# Approximate values from a learned model for possibly hypothetical materials (not calculations)

Sr2LuSbO6 [P21/c] by ML-DFT (r2SCAN) -> single-crystal elastic constant C33 272 GPa
orthorhombic ZrAu$_{2}$Zn [Pmma, No. 51] by ML-DFT (r2SCAN) -> single-crystal elastic constant C33 191 GPa
monoclinic Ti$_{2}$VTe$_{4}$ [C2/m, No. 12] by ML-r2SCAN+rVV10 -> single-crystal elastic constant C33 108 GPa
U5H6Ir3Cl [P-1] by ML-r2SCAN+rVV10 -> single-crystal elastic constant C33 146 GPa
orthorhombic Ba$_{2}$HfTe$_{3}$ [Immm, No. 71] by ML-DFT (r2SCAN) -> single-crystal elastic constant C33 82 GPa
Mo3SnC [Cmcm] by ML-DFT (r2SCAN) -> single-crystal elastic constant C33 347 GPa
monoclinic Ca$_{2}$Ti$_{2}$O$_{5}$S$_{2}$ [C2/m, No. 12] by ML-DFT (r2SCAN) -> single-crystal elastic constant C33 155 GPa
Y2Cu3PdO9 [P3m1] by ML-DFT (r2SCAN) -> single-crystal elastic constant C33 261 GPa
tetragonal Li$_{2}$Y$_{2}$BeBRh$_{6}$ [P4/mmm, No. 123] by ML-DFT (r2SCAN) -> single-crystal elastic constant C33 234 GPa
rhombohedral Ti$_{3}$Al$_{2}$C$_{2}$ [R$\bar{3}$m, No. 166] by ML-DFT (r2SCAN) -> single-crystal elastic constant C33 281 GPa
monoclinic RhPd$_{3}$Sn$_{4}$ [P2/m, No. 10] by ML-DFT (r2SCAN) -> single-crystal elastic constant C33 179 GPa
triclinic Sn$_{2}$H$_{8}$Se$_{3}$SN$_{12}$ [P$\bar{1}$, No. 2] by ML-r2SCAN+rVV10 -> single-crystal elastic constant C33 43 GPa
rhombohedral Zr$_{2}$VZn$_{3}$ [R$\bar{3}$m, No. 166] by ML-DFT (r2SCAN) -> single-crystal elastic constant C33 203 GPa
orthorhombic Mg$_{3}$Cu$_{4}$In$_{4}$ [Immm, No. 71] by ML-DFT (r2SCAN) -> single-crystal elastic constant C33 107 GPa
tetragonal NbV$_{5}$Mo$_{2}$ [I4/mmm, No. 139] by ML-DFT (r2SCAN) -> single-crystal elastic constant C33 304 GPa
Hf6Cu15Ag7Au12 [P3m1] by ML-DFT (r2SCAN) -> single-crystal elastic constant C33 212 GPa
CoKCu2F8 [I-4] by ML-DFT (r2SCAN) -> single-crystal elastic constant C33 90 GPa
rhombohedral Sc$_{2}$NbRh$_{4}$Ba [R$\bar{3}$m, No. 166] by ML-DFT (r2SCAN) -> single-crystal elastic constant C33 116 GPa
Mg3Mn3V4O10 [Immm] by ML-r2SCAN+U and HSE06 -> single-crystal elastic constant C33 283 GPa
orthorhombic BaSr$_{2}$RhO$_{5}$ [Immm, No. 71] by ML-DFT (r2SCAN) -> single-crystal elastic constant C33 224 GPa
Ca2Sc6CrWO14 [P-1] by ML-PBEsol+U -> single-crystal elastic constant C33 252 GPa
orthorhombic CaAu$_{2}$Co$_{8}$ [Fmm2, No. 42] by ML-DFT (r2SCAN) -> single-crystal elastic constant C33 221 GPa
orthorhombic Ti$_{2}$ZnMoO$_{8}$ [Cmmm, No. 65] by ML-DFT (r2SCAN) -> single-crystal elastic constant C33 415 GPa
Zr3CuMg2Al3 [P-62m] by ML-DFT (r2SCAN) -> single-crystal elastic constant C33 151 GPa